Surrogate-model predictions

Pmmn CuTe(001) deposited on Fm$\bar{3}$m Th(100) | ML-estimated r2SCAN+rVV10 | work of separation 1.78 J/m²
P6$_3$/mmc Ti(0001) deposited on Cmcm ZrGe$_2$(010) | ML-estimated r2SCAN+rVV10 | work of separation 4.5 J/m²
R$\bar{3}$m NiCl$_2$(0001) deposited on R$\bar{3}$m La$_2$GeI$_2$(0001) | ML-estimated r2SCAN+rVV10 | work of separation 0.19 J/m²
P4$_1$2$_1$2 TeO$_2$(110) deposited on P$\bar{6}$m2 GaSe(0001) | ML-estimated r2SCAN+rVV10 | work of separation 0.24 J/m²
P3$_1$21 Te(10$\bar{1}$0) deposited on I4/mmm Na$_2$HgO$_2$(001) | ML-estimated r2SCAN+rVV10 | work of separation 0.22 J/m²
P42/mnm MoO2(101) on P-3m1 La2O3(0001) | ML-estimated r2SCAN+rVV10 (remark: this method failed a lab check: work of separation) | work of separation 1.74 J/m²
Os(0001) in contact with Nb-terminated 211 MAX-structured Nb$_2$AlC(0001) | ML-estimated r2SCAN+rVV10 (remark: this method has passed no lab check, and failed one on pairs that react) | work of separation 6.02 J/m²
Pnma Na$_2$S$_5$(001) deposited on R$\bar{3}$c InF$_3$(10$\bar{1}$4) | ML-estimated r2SCAN+rVV10 | work of separation 1.11 J/m²
Pnma LaCrO3(001) on Pnma LaRhO3(001) | ML-estimated r2SCAN+rVV10 | work of separation 3.24 J/m²
Pca21 HfO2(210) on Fm-3m ZrO2(110) | ML-estimated r2SCAN+rVV10 | work of separation 2.19 J/m²
Ni(001) in contact with FeB-structured ZrSi(210) | ML-estimated r2SCAN+rVV10 (remark: this method has passed no lab check, and failed one on pairs that react) | work of separation 3.98 J/m²
I4$_1$md TaP(001) deposited on P6$_3$/mmc WS$_2$(0001) | ML-estimated r2SCAN+rVV10 (remark: this method failed a lab check: work of separation) | work of separation 1.9 J/m²
I4$_1$/amd YSi$_2$(001) deposited on P4$_1$2$_1$2 MgAs$_4$(100) | ML-estimated r2SCAN+rVV10 (remark: this method failed a lab check: work of separation) | work of separation 0.89 J/m²
Fm$\bar{3}$m LaH$_2$(110) deposited on P6$_3$/mmc Hf(0001) | ML-estimated r2SCAN+rVV10 | work of separation 1.91 J/m²
Imm2 Cu2SnTe3(010) on P63/mmc Ru(10-10) | ML-estimated r2SCAN+rVV10 | work of separation 2.53 J/m²
I4$_1$/amd Sn(100) deposited on Pbcn CaNb$_2$O$_6$(100) | ML-estimated r2SCAN+rVV10 (remark: this method failed a lab check: work of separation) | work of separation 0.34 J/m²
Pm$\bar{3}$m NbIr$_3$(110) deposited on I4/mcm Zr$_2$Ni(101) | ML-estimated r2SCAN+rVV10 | work of separation 5.35 J/m²
Sb(0001) in contact with antifluorite-structured Li$_2$O(110) | ML-estimated r2SCAN+rVV10 (remark: this method failed a lab check: a work of adhesion's change between two substrates) | work of separation 0.29 J/m²
Pnma CoB(001) deposited on P6/mmm YSi$_2$(10$\bar{1}$1) | ML-estimated r2SCAN+rVV10 | work of separation 3.5 J/m²
Pm-3m ZrIr3(111) on C2/c SrGa4O7(100) | ML-estimated r2SCAN+rVV10 (remark: this method failed a lab check: work of separation) | work of separation 2.82 J/m²
P6/mmm YbSi$_2$(11$\bar{2}$0) deposited on Im$\bar{3}$m Na(110) | ML-estimated r2SCAN+rVV10 | work of separation 0.94 J/m²
Pnma SrRuO$_3$(010) deposited on P4/nmm NdOCl(001) | ML-estimated r2SCAN+rVV10 (remark: this method failed a lab check: work of separation) | work of separation 1.01 J/m²
Pm$\bar{3}$n Nb$_3$Au(110) deposited on Pnma SrHfO$_3$(001) | ML-estimated r2SCAN+rVV10 (remark: this method failed a lab check: work of separation) | work of separation 2.26 J/m²
Pm$\bar{3}$m Pd$_3$Sn(111) deposited on Pm$\bar{3}$m NiAl(110) | ML-estimated r2SCAN+rVV10 | work of separation 3.06 J/m²